Crystal & Symmetry & Theory & Minimum unscreened plasma energy over polarizations [eV] \\
\hline
Ba5SrAl3 & P63/mcm & ML-DFT-r2SCAN & 1.63 \\